crystal	space group	functional	cohesive energy [eV per atom]
MnAuEr	P-62m	ML-r2SCAN	4.31
TiNiPtGa	F-43m	ML-r2SCAN	5.14
trigonal Rb3KBe2F8	P-3m1, trigonal	ML-r2SCAN	4.56
Ba2Sr3O5	P21/m	ML-r2SCAN	5.19
trigonal Sm4Ge6Ir3PtRh6	P3m1, trigonal	ML-r2SCAN	5.84
cubic Zn6CdAs4Br6	Pa-3, cubic	ML-r2SCAN+rVV10	2.52
Ge2ScBiO6	C2/m	ML-r2SCAN+rVV10	5.31
tetragonal Sr2Mn2Zn3	I-4, tetragonal	ML-r2SCAN	2.17